Task: estimate the ML-r2SCAN result for Mg2 N3 Nb1 (Cmc2₁).
Answer: hole effective mass mh* 1.86 mₑ

Q: What does ML-r2SCAN+rVV10 give for amorphous B20Ga29Se51 (remark: a learned potential made the glass)?
A: The formation energy is -0.45 eV atom⁻¹.

Task: estimate the ML-r2SCAN result for Al2 Ba1 O6 Zr1(110) (P1̄).
Answer: ionization potential 6.01 eV

Q: What does ML-r2SCAN+rVV10 give for Al2 Ca1 In1 S1 (P4/mmm)?
A: The shear modulus μ is 26.0 GPa.